Rough figures, taken from calculations and perturbed at random.

In approximate HSE06 hybrid DFT, the (+1/+2) charge transition level above the VBM associated with Ti on Ga's site next to Zn on Ga's site in beta-Ga2O3 (C2/m) is 0.65 eV.
For In on Hf's site next to La on Hf's site in monoclinic HfO2 (P21/c) (remark: the host may rearrange around In_Hf–La_Hf(+2); the host may rearrange around In_Hf–La_Hf(+1); a lower state of In_Hf–La_Hf(+1) may be missing), approximate HSE06 hybrid DFT gives the (+1/+2) charge transition level above the VBM as about -0.2 eV.
When the complex formed by a boron-for-silicon substitution and a scandium-for-silicon substitution in 4H-CSi (No. 186) (remark: at or just beyond a band edge in HSE06) is treated with approximate HSE06 hybrid DFT, the (0/+1) charge transition level above the VBM is -0.25 eV.
What does approximate PBE0 give for the (−3/−2) charge transition level above the VBM of the complex formed by a boron-for-magnesium substitution and a titanium-for-magnesium substitution in cubic MgO (No. 225) (remark: B_Mg–Ti_Mg(-2) has rearranged away from the named sites; the host may rearrange around B_Mg–Ti_Mg(-2); some electrons of B_Mg–Ti_Mg(-2) may be the host's own; B_Mg–Ti_Mg(-3) can rearrange into a lower defect; B_Mg–Ti_Mg(-3) has rearranged away from the named sites; the host may rearrange around B_Mg–Ti_Mg(-3); some electrons of B_Mg–Ti_Mg(-3) may be the host's own; B_Mg–Ti_Mg can rearrange into a lower defect)? about 6.2 eV.
At the approximate HSE06 hybrid DFT level, the (0/+1) charge transition level above the VBM for the complex formed by a niobium-for-zirconium substitution and an oxygen monovacancy in monoclinic O2Zr (No. 14) is about 4.0 eV.
Estimated (−4/−3) charge transition level above the VBM for the complex formed by a zirconium-for-lanthanum substitution and a lanthanum monovacancy in hexagonal La2O3 (No. 164) (remark: the host may rearrange around Zr_La–v_La(-4); Zr_La–v_La(-4) may not be converged) (approximate HSE06 hybrid DFT): 5.72 eV.
In this work, the (−1/+1) charge transition level above the VBM for the complex formed by a magnesium-for-zirconium substitution and a niobium-for-zirconium substitution in baddeleyite (O2Zr) (remark: the host may rearrange around Mg_Zr–Nb_Zr(+1)) at the approximate PBE0 level is 1.7 eV.
Evaluating the (−2/−1) charge transition level above the VBM for the complex formed by a chlorine-for-oxygen substitution and a native oxygen interstitial in monoclinic O2Zr (No. 14) with approximate r2SCAN meta-GGA gives about 4.1 eV.
The predicted acceptor ionization energy (−1/0) for Ga on Al's site next to a vacancy of Al in alpha-Al2O3 (R-3c) (remark: Ga_Al–v_Al can rearrange into a lower defect), using approximate HSE06 hybrid DFT, is about 1.43 eV.
The approximate HSE06 hybrid DFT (+1/+2) charge transition level above the VBM for La on Zr's site next to Mg on Hf's site in HfZrO4 (Pc, an ordered alloy) (remark: the host may rearrange around La_Zr–Mg_Hf(+2); the host may rearrange around La_Zr–Mg_Hf(+1)) is about 0.4 eV.
The entry for La on Hf's site next to a vacancy of O in HfO2 (Pca21) records the approximate r2SCAN meta-GGA (+1/+2) charge transition level above the VBM as -0.6 eV.
The table lists the approximate HSE06 hybrid DFT (+1/+2) charge transition level above the VBM for the complex formed by a native oxygen interstitial and a native oxygen interstitial in monoclinic HfO2 as about 0.8 eV.
At the approximate HSE06 hybrid DFT level, the (+3/+5) charge transition level above the VBM for the complex formed by a fluorine-for-oxygen substitution and a nitrogen-for-oxygen substitution in tetragonal HfO4Si (No. 141) (remark: F_O–N_O(+5) may not be converged; the host may rearrange around F_O–N_O(+5)) is 0.6 eV.
Entry for a vacancy of O next to a vacancy of O in HfSiO4 (I41/amd): approximate HSE06 hybrid DFT (−4/−3) charge transition level above the VBM = about 7.0 eV.
The approximate PBE0 (+1/+2) charge transition level above the VBM for S on N's site next to Zr on Al's site in wurtzite AlN (P63mc) is about 3.5 eV.
